Surrogate-model predictions

Compound	Symmetry	System	Functional	Remark	Result
HfZrO4 (hafnium zirconate)	Pc	silicon–manganese complex (Si_Hf–Mn_Hf), an ordered alloy	ML-estimated HSE	shallow levels aren't counted	charge-state transition level (3+/4+) referenced to the VBM 0.34 eV
HfO2 (hafnium dioxide)	Pca2_1	iron–vacancy complex (Fe_i–V_Hf)	ML-estimated HSE	shallow levels aren't counted	charge-state transition level (1−/0) referenced to the VBM 1.68 eV